Predictions of a model fitted to DFT for known or invented materials

ML-r2SCAN meta-GGA run on CsRhS2 (P21/m), (100) face finished: IP = 2.2 eV
ML-r2SCAN meta-GGA run on Rh2GaO (Cmcm) finished: plasma energy ħω_p = 3.9 eV